Machine-learning estimates, not calculations

orthorhombic YGe(001)/hexagonal Ta3AlC2(0001) / estimated r2SCAN+rVV10 / work of separation: 3.1 J/m²
orthorhombic ZrGe2(001)/β-K2SO4(001) / estimated r2SCAN+rVV10 (remark: this method failed a lab check: work of separation) / work of separation: 0.7 J/m²